Values estimated by a neural network (not first-principles results):

| Crystal | Symmetry | System | Method | Remark | Result |
|---|---|---|---|---|---|
| a-Bi–As–S (17 at.% Bi, 40 at.% As and 43 at.% S) | - | - | ML-r2SCAN with HSE06's shift | a learned potential made the glass; this method failed a lab check | estimated optical band gap E_g from the Tauc plot 1.34 eV |
| ScV2C2 | R-3m | - | ML-DFT-r2SCAN | - | α_V/3 at room temperature 5.7 ppm/K |
| Rb6CuSi2O8 | Cm | - | ML-r2SCAN and HSE06 | - | static dielectric constant ε_0 7.2 |
| amorphous Ge33Se41Te26 | - | - | ML-r2SCAN+rVV10 | a learned potential made the glass | E-modulus 18.8 GPa |
| Ba6TeSe2S3 | P21 | evaluated at temperature T = 300 K | ML-r2SCAN+rVV10 | - | isotopically pure κ_ph 2.44 W/m·K |
| Ce4GaC2 | Cmcm | (001) face | ML-r2SCAN+rVV10 | - | E_surf 1.10 J/m2 |
| a-HfZrAlLaOx (Hf:Zr:Al:La = 47:24:21:8) | - | - | ML-r2SCAN with HSE06's shift | a learned potential made the glass; this method failed a lab check | estimated optical band gap E_g from the Tauc plot 5.41 eV |
| film of TiRu on AlSb(110) | - | - | ML-DFT-r2SCAN | - | interfacial energy γ 0.95 J/m2 |
| a-B:H (12 at.% H, 2.847 g/cm3) | - | - | ML-r2SCAN+rVV10 | a learned potential made the glass | formation energy E_f 0.27 eV atom⁻¹ |
| C26H16N6 | P-1 | nitrogen antisite on the hydrogen site (N_H) | ML-DFT-HSE06 | further charges may be stable | ε(0/1-) − E_v 2.66 eV |
| I41/amd MoB(001) on P63/mmc MoSe2(0001) | - | - | ML-r2SCAN+rVV10 | this method failed a lab check | work of separation per unit area 0.84 J/m2 |
| Ni with N in solid solution (700 K) | - | - | ML-DFT-r2SCAN | - | intergranular segregation free energy -0.83 eV |
| Sr0.9Si0.1O1.1–single-layer MoTe2 interface | - | - | ML-r2SCAN with hybrid band edges | a learned potential made the glass; this method failed a lab check | conduction band offset (Sr0.9Si0.1O1.1 relative to MoTe2) 2.69 eV |
| MgHgI2 | R-3m | - | ML-r2SCAN+rVV10 | - | static dielectric constant ε_0 9.6 |
| film of ScSb on AlN(0001) | - | - | ML-DFT-r2SCAN | - | interfacial energy γ 1.48 J/m2 |
| SrxCa1−xTiO3 (x = 0.5)/NaSbO3 heterostructure, pseudomorphic on KTaO3(001) | - | - | an ML model of a dielectric-dependent hybrid + SOC | this method failed a lab check | valence band offset (Sr0.5Ca0.5TiO3 relative to NaSbO3) 0.84 eV |